According to ML-r2SCAN+U, triclinic MnCo3Ni9GeO16 in P1, no. 1 (remark: without LO-TO splitting) has a highest Γ-point phonon frequency of 635 cm⁻¹.
At the ML-r2SCAN+U level, rhombohedral CaFe4V2O12 in R3m, no. 160 shows a bulk elastic modulus of 134 GPa.
At the ML-HSE level, V_{O} in rhombohedral Li4Pb3O8 in R-3m, no. 166 (remark: further charges may be stable) shows a (+/0) CTL above the VBM of 1.91 eV.
According to ML-r2SCAN+U, orthorhombic BiCoMn2O6 in Pbcm, no. 57 has an estimated bandgap energy of 0.93 eV.
According to ML-r²SCAN, tetragonal Zr2Ni2InSb in I-42d, no. 122 has an εs of 25.8.
According to ML-r²SCAN, SrCa4AlSn3Te in Fm-3m has a bare plasma frequency ωpl of 2.22 eV.
At the ML-GW (G0W0@r2SCAN) level, La16Tm15SbO48 in R-3 (remark: 4f levels left out) shows an estimated bandgap energy of 4.49 eV.
At the ML-HSE06 on a learned potential's paths level, diffusion of interstitial Ag in rhombohedral AsAgS3 in R3c, no. 161 (ion charge: 3, path: the easiest) shows a diffusion barrier of 0.27 eV.
According to ML-r2SCAN+rVV10, a cubic MgS (100)/tetragonal NbP (001) junction (remark: this method failed a lab check) has an interface separation energy of 1.89 J/m2.
At the ML-r²SCAN level, tetragonal ordered Nb5Cu3Si2.5Ge2.5Rh2 in P4mm, no. 99 shows an estimated bandgap energy of 0.00 eV.
At the ML-HSE06 with spin–orbit coupling level, the MgZnO (Mg fraction 0.125)–AlN heterointerface, coherently strained to (10−10)-oriented Al0.1875Ga0.8125N (remark: this method failed a lab check) shows a conduction band discontinuity ΔEc (positive if higher in AlN) of 1.43 eV.
At the ML-r2SCAN+rVV10 level, a tetragonal TaTe4 (110)/tetragonal ZnSnAs2 (100) junction (remark: this method failed a lab check) shows an interface separation energy of 0.49 J/m2.
At the ML-r²SCAN level, rhombohedral BaCd3In4H8O12F4 in R3m, no. 160 shows an ε_inf of 3.22.
At the ML-r²SCAN level, tetragonal ordered Hf0.5Zr1.5Cu in P-4m2, no. 115 shows an estimated bandgap energy of 0.00 eV.
At the ML-r2SCAN and r2SCAN+rVV10 level, orthorhombic Na2V·5H2O in Cmcm, no. 63 shows an ε_inf of 2.50.
At the ML-r²SCAN level, the (31-1) face of monoclinic Ba3Ga4Si2 in C2/m, no. 12 shows a workfunction of 3.13 eV.
At the ML-r2SCAN and r2SCAN+rVV10 level, BaGdAuSe3 in Cmcm shows an ε_inf of 7.44.
According to ML-r2SCAN+rVV10, the Pb (110)/1L-α-In2Se3 (tetrahedral In down) contact has an unrelaxed W_sep of 0.33 J/m2.
According to ML-r²SCAN, La4Pd2Ag5 in P2/m has a bare plasma frequency ωpl of 3.09 eV.
At the ML-r2SCAN+rVV10 level, hexagonal Nd2ZrNi2Sb4P in P6_3mc, no. 186 shows a bare plasma frequency ωpl of 2.97 eV.
According to ML-r2SCAN+D3, Ge22Se78 glass (remark: a learned potential made the glass) has an estimated bandgap without tail states of 1.77 eV.
At the ML-r²SCAN level, Sc2MoFeOs4B2 in P4/mbm shows a shear modulus of elasticity of 138 GPa.
According to an ML model of the study of a defect (r2SCAN, against HSE06's band edges), Te_{i} in orthorhombic HfSnO4 in Cmmm, no. 65 (remark: further charges may be stable) has a defect formation energy at mid-gap under the most favorable growth conditions of 4.52 eV.
At the ML-r2SCAN+rVV10 level, cubic Cs2RbBiTe3 in P2_13, no. 198 shows an isotropic average of the lattice thermal conductivity tensor at room temperature without isotopic disorder (phonon Boltzmann equation, r2SCAN meta-GGA) of 0.240 W/(m K).